Crystal	Space group	Method	Imaginary permittivity ε″ at 633 nm
Cs2Ba3Sr4Rh2O7	Immm	ML-r2SCAN	3.7
HfIrNiIn	F-43m	ML-r2SCAN	11.9